Output of a DFT surrogate for known or invented materials (not calculations):

Calculations on Al5Ge [Imma] with ML-r2SCAN yield a shear modulus μ of 24 GPa.
With ML-r2SCAN, we obtain for NaSbUO6 [Pmmm, #47] a CBM effective mass of 13 m0.
Calculations on a (10-1)-oriented NaSc8InNi7Ag7 surface [P2/m, #10] with ML-r2SCAN+rVV10 yield a work function of 3.6 eV.
Calculations on the a-Ga0.6Hf0.4O1.7/SiGe interface with ML-r2SCAN with hybrid band edges (remark: a learned potential made the glass; this method failed a lab check) yield a conduction band offset ΔEc (positive if lower in SiGe) of 0.8 eV.
With ML-r2SCAN+rVV10 with HSE06 band edges, we obtain for V (110)/SrMoO4 (001) a ΦBn of 0.7 eV.
Calculations on Y9BiTe3 [P321] with ML-r2SCAN yield a shear modulus μ of 30 GPa.
With ML-r2SCAN, we obtain for intermetallic LaPt2In3 [P6/mmm, #191] a plasma energy ħω_p of 5.4 eV.
With ML-r2SCAN+rVV10, we obtain for melt-quenched amorphous HfTaAlOx (Hf:Ta:Al = 58:27:15) (remark: a learned potential made the glass) a Young's modulus of 135 GPa.
With ML-r2SCAN+U, we obtain for KLaCoWO6 [P21] (at 300 K) a lattice thermal conductivity without isotope scattering of 3.0 W m⁻¹ K⁻¹.
With ML-r2SCAN+rVV10, we obtain for melt-quenched amorphous Ta–Sn–Se (23 at.% Ta, 7 at.% Sn and 70 at.% Se) (remark: a learned potential made the glass) a material density of 6.4 g/cm3.
With ML-r2SCAN+rVV10, we obtain for ZrMoSeSO8 [P2_1/m, #11] (at 300 K) a lattice thermal conductivity without isotope scattering of 2.2 W m⁻¹ K⁻¹.
With ML-r2SCAN+rVV10, we obtain for CaPS3 (2L) (remark: this method failed a lab check) a separation energy per unit area of 0.20 J/m^2.
Calculations on LiSr6O6F [R-3, #148] with ML-HSE06 yield an estimated band gap Eg of 5.0 eV.
With ML-r2SCAN+rVV10, we obtain for Sc (0001)/rutile-type SiO2 (100) (remark: this method failed a lab check) an interface separation energy of 1.7 J/m^2.
With ML-r2SCAN+rVV10, we obtain for a (11-20)-oriented HgGeTe surface [P3m1, #156] a surface energy per unit area of 0.4 J/m^2.
Calculations on InAs/Al0.5625Ga0.4375As0.125Sb0.875 on GaSb(001) with ML-HSE06+SOC (remark: this method failed a lab check) yield a conduction band offset ΔEc (positive if lower in InAs) of 1.3 eV.
With ML-r2SCAN+rVV10, we obtain for Sr3Mg2Cu2Sb4 (strontium magnesium copper antimonide) [P-3m1, #164] a hole effective mass of 0.25 m0.
Calculations on intermetallic YV3Bi4 [P-3m1, #164] with ML-r2SCAN yield a plasma energy ħω_p of 1.8 eV.
With ML-r2SCAN, we obtain for BaSrV4N8 [Pmmn] a CBM effective mass of 1.6 m0.
Calculations on a neutral Na vacancy in Na2HfS2 [R-3m] (Na-rich) with ML-r2SCAN yield an E_f of 0.8 eV.
With ML-r2SCAN, we obtain for NiS2 [P-3m1] an electrical resistivity at 300 K of 31 uOhm cm.
Calculations on Er3TlGeS7 [P63] with ML-r2SCAN (remark: 4f levels left out) yield an estimated band gap Eg of 2.2 eV.
Calculations on Mn3V2Ge3P6 [I-43m, #217] with ML-r2SCAN yield an average linear thermal expansion coefficient at 300 K of 10 ppm/K.
With ML-r2SCAN, we obtain for LiFe4O5(OH)3 [Pm] a total (electronic + ionic) dielectric constant of 17.
With ML-r2SCAN, we obtain for amorphous Hf86Ni7Sc7 (remark: a learned potential made the glass) a material density of 12.9 g/cm3.
Calculations on Si0.9375Ge0.0625/Si0.9375Sn0.0625 on Si0.0625Ge0.9375(001) with ML-HSE06+SOC (remark: this method failed a lab check) yield a conduction band offset ΔEc (positive if lower in Si0.9375Ge0.0625) of 0.1 eV.
Calculations on melt-quenched amorphous Ge–Te–Se (50 at.% Ge, 13 at.% Te and 37 at.% Se) with ML-r2SCAN (remark: a learned potential made the glass) yield a static dielectric constant of 24.
Calculations on Sr2Mo2C3 [C2/m] with ML-PBEsol yield a K0 of 102 GPa.
With ML-r2SCAN+rVV10, we obtain for melt-quenched amorphous Ge–Te–Se (42 at.% Ge, 40 at.% Te and 18 at.% Se) (remark: a learned potential made the glass) a formation energy relative to the pure elements of 0.0 eV per atom.
With an ML model of a dielectric-dependent hybrid+SOC, we obtain for the LaGaxSc1−xO3 (x = 0.75)/NaSbO3 interface on SrSn0.75Ti0.25O3(001) (remark: this method failed a lab check) a conduction band offset ΔEc (positive if lower in LaGa0.75Sc0.25O3) of -4.0 eV.
With ML-HSE06+SOC, we obtain for the InxAl1−xAs (x = 0.9375)/ZnTe interface on GaSb(001) (remark: this method failed a lab check) a conduction band offset ΔEc (positive if lower in In0.9375Al0.0625As) of 1.5 eV.
Calculations on Ag2Zn2TiO5 (silver zinc titanium oxide) [P2_1/c, #14] with ML-r2SCAN yield an E_f of -1.7 eV per atom.